Machine-learning estimates, not calculations

Q: What does ML-estimated HSE06 give for the As-on-In substitution adjacent to one Mg atom in place of a host Ga atom in InGaZnO4 (space group P2/m) (an ordered alloy)?
A: The binding energy (positive if they attract) (Fermi level at mid-gap) is 0.76 eV.

Q: What does surrogate HSE06 give for the first-neighbour pair formed by an extra Cl atom between lattice sites and the Zn-on-Si substitution in silicon?
A: The binding energy (positive if they attract) (Zn_Si(-2) + Cl_i(+1) → Zn_Si–Cl_i(-1)) is 1.51 eV.

Q: What does ML-estimated HSE06 give for Al at a Zr site next to Ge on the Hf site in HfZrO4 (space group Pc) (an ordered alloy)?
A: The binding energy for Al_Zr(0) + Ge_Hf(+1) → Al_Zr–Ge_Hf(+1) is 0.5 eV.

Q: What does ML-predicted HSE06 give for a single Ca atom replacing Hf and a single As atom replacing Hf on neighbouring sites in monoclinic HfO2 (space group P21/c)?
A: The binding energy (attraction positive) for As_Hf(+1) + Ca_Hf(0) → As_Hf–Ca_Hf(+1) is 0.78 eV.